Calculated results with some random noise added

crystal & case & functional & remark & energy of the +3/+2 transition above the valence band top [eV] \\
\hline
monoclinic HfO2 & La_Hf-N_O complex & approximate HSE06 & the host may rearrange around La_Hf–N_O(+3); La_Hf–N_O(+2) has rearranged away from the named sites; the host may rearrange around La_Hf–N_O(+2) & 1.94 \\